# A fitted model's guesses for possibly hypothetical materials (not calculations)

With ML-HSE06, we obtain for olivine-type LiInGeO$_{4}$ an ε$_{inf}$ of 3.24.